ML-RPBE gives the FeBaAsO(001) surface (P4/nmm) an OOH adsorption energy (RPBE) of 2.85 eV. ML-r2SCAN+U+rVV10 predicts that MnRb3Cl5 (I4/mcm) has a hole effective mass of 8.0 mₑ.